Estimates for ideal, clean interfaces

1. Pm-3m SmRh(110) on Pnma ZrPtGe(100): surrogate r²SCAN+rVV10 work of separation 3.2 J/m²
2. P4/mmm Sr2Nb5O9 (001) on Pnnm CaCl2 (010): surrogate r²SCAN+rVV10 (remark: this method failed a lab check: work of separation) work of separation 0.8 J/m²
3. Fm-3m LuS (100) on Fd-3m LaNi2 (111): surrogate r²SCAN+rVV10 work of separation 1.3 J/m²
4. P-62m TaN (11-20) on I41/amd Sn (110): surrogate r²SCAN+rVV10 work of separation 1.2 J/m²
5. Pbcn FeAl3Si2 (100) on Fm-3m ZrO2 (111): surrogate r²SCAN+rVV10 (remark: this method failed a lab check: work of separation) work of separation 1.2 J/m²
6. Pmmn RuB2 (001) on Cmcm ScSi (001): surrogate r²SCAN+rVV10 work of separation 3.3 J/m²
7. P-3m1 Rb2PtC2 (10-10) on Pnma CsPbBr3 (010): surrogate r²SCAN+rVV10 work of separation 0.5 J/m²
8. P42/mnm IrO2(101) on I4/mmm HfH2(101): surrogate r²SCAN+rVV10 work of separation 4.4 J/m²
9. I4/mmm Pt2Si (112) on F-43m CuI (100): surrogate r²SCAN+rVV10 (remark: this method failed a lab check: work of separation) work of separation 1 J/m²
10. Im-3m Cs (110) on P-3m1 MgCl2 (0001): surrogate r²SCAN+rVV10 (remark: this method failed a lab check: work of separation) work of separation 0.3 J/m²
11. Fm-3m Pd (111) on P63/mmc Ti3Al (0001): surrogate r²SCAN+rVV10 work of separation 5.4 J/m²
12. R-3c Zr3O(0001) on P63/mmc Ti3Al(0001): surrogate r²SCAN+rVV10 work of separation 4.1 J/m²
13. R-3m Y2C(0001) on Pm-3m PdCu3(100): surrogate r²SCAN+rVV10 work of separation 3.3 J/m²
14. I41/amd Sn (110) on R-3c Ni3C (11-23): surrogate r²SCAN+rVV10 work of separation 2.8 J/m²
15. I4/mmm In (110) on I-4 InPS4 (100): surrogate r²SCAN+rVV10 (remark: this method failed a lab check: work of separation) work of separation 0.6 J/m²
16. I-4 Cu2ZnGeTe4(100) on Fm-3m NiO(100): surrogate r²SCAN+rVV10 work of separation 0.6 J/m²
17. P4/mbm Hf3Ge2 (111) on P63mc ZnO (10-10): surrogate r²SCAN+rVV10 (remark: this method failed a lab check: work of separation) work of separation 2.8 J/m²
18. P2/c ScTaO4(010) on Immm Na2PtO2(011): surrogate r²SCAN+rVV10 work of separation 1.2 J/m²
19. Pm-3m PrCd (110) on Fm-3m HfN (100): surrogate r²SCAN+rVV10 work of separation 1.9 J/m²
20. Y(0001) on TaN(11−20) (ε-TaN structure): surrogate r²SCAN+rVV10 (remark: this method has passed no lab check, and failed one on pairs that react) work of separation 3.4 J/m²
21. Pm-3m YMg (110) on Fm-3m K2Se (111): surrogate r²SCAN+rVV10 (remark: this method failed a lab check: work of separation) work of separation 0.4 J/m²
22. Fm-3m Ag (100) on P63/mmc PtSn (10-10): surrogate r²SCAN+rVV10 work of separation 1.6 J/m²
23. P6/mmm SrPd5(11-21) on Immm Ti3B4(001): surrogate r²SCAN+rVV10 work of separation 3.9 J/m²
24. Pm-3m YPd3 (110) on I4mm BaSrTi2O6 (100) [perovskite (110)]: surrogate r²SCAN+rVV10 (remark: this method failed a lab check: work of separation) work of separation 2 J/m²